Formula; Space group; Functional; Electrical resistivity at 300 K [μΩ cm]
HfFeGa2; R-3; ML-DFT-r2SCAN; 96